Approximate values from a learned model for known or invented materials.

Task: estimate the ML-r²SCAN result for Sr3Tl on top of a-ZrO2 (remark: a learned potential made the glass).
Answer: rigid work of separation 2.86 J/m^2

Task: estimate the ML-r²SCAN result for crystalline Hf3Tl on top of a-HfO2, interfacial oxygen 4.5 nm⁻² (remark: a learned potential made the glass).
Answer: rigid work of separation 3.61 J/m^2